Approximate values from a learned model (not first-principles results)

We ran ML-DFT (r2SCAN) on Sc2VO4(AsO4) (I-4m2, tetragonal) and found that its static dielectric constant is 14.9.

When ZnSO4 (P21/m) is calculated with ML-hybrid DFT (HSE06), the electronic permittivity is 2.70.

When CaMgZn (P-62m) is calculated with ML-DFT (r2SCAN), the formation energy is -0.18 eV per atom.

When MoSe2(0001) (P63/mmc) on ZnAl2O4(110) (Fd-3m) is calculated with ML-r²SCAN+rVV10 with HSE06 band edges, the valence offset (film less substrate) is 2.78 eV.

We ran ML-DFT (r2SCAN) on huntite-type holmium aluminium borate and found that its bulk modulus is 206 GPa.

We ran ML-r²SCAN+rVV10 on amorphous Sb13P6Se81 (remark: a learned potential made the glass) and found that its density is 4.47 g/cm³.

When an arsenic self-interstitial (As_i) in BaCa2As2 (P-3m1, trigonal) is calculated with ML-r²SCAN+rVV10 with HSE06 band edges (remark: further charges may be stable), the transition level above valence band (0/-1) is 1.20 eV.

We ran ML-r²SCAN+rVV10 with HSE06 band edges on the MoSe2 monolayer/Ir(100) interface (remark: this method failed a lab check) and found that its electron barrier is 0.93 eV.